Estimated by a model fitted to DFT

Q: What does ML-predicted HSE06 give for I on C's site next to a vacancy of C in 4H-SiC in P63mc (remark: shallow levels aren't counted)?
A: The (1+/0) level relative to the valence band maximum is 2.48 eV.